Estimates, from a fitted model

# ML-estimated elastic constant c11 [gigapascals]
Ti6C5 is 452
scandium trihydride is 178
Mg8Ir4O (Fd-3m) is 173
Hf0.65La0.35O1.909 is 297
Ba2CoScAsTe3 (P4/nmm) is 73
Mn5SiN2 is 244
As0.72Mn2.28 is 135
CrCo4Sn2 (I-4c2, #120) is 228
CeRh4Si12 is 249
Hf0.85Zr0.15Mg1.97 is 116
Ce2Sn5B2Rh6 is 220
Rb2SCl6 is 21.9
SO is 17.7
CdCu is 109
CsRbBr2 (Fm-3m) is 32.3
DyAu4Cd is 160
GdPt3Rh is 270
GaMnGe2 is 143
YFeSe3 is 98
SnBrF is 37.8
Mg0.03In0.97 (I4/mmm, #139) is 51
PtMnO2 is 250
K3V2TmS8 is 42.6
Ti0.68Zr0.32 (P6/mmm, #191) is 157
TbBrO is 140
Cr0.23Au4.77 is 184
Hf2As is 225
CsBaF3 is 66
Ca2.68Nd1.32Sb3 is 91
Nb0.79Hf0.21 (Im-3m, #229) is 202
Pb3CoNb2O9 is 165
CdPdF4 is 125